Compound; Symmetry; Theory; Result
monoclinic CoAs4Pd6Rh; P2/m; ML-DFT (r2SCAN); interband ε2 (2 eV) 20.9
P-3m1 Ge2Sb2Te5(0001) on I4/mmm Ba2ZrO4(001); -; ML-r²SCAN+rVV10; interface dipole 0.86 eV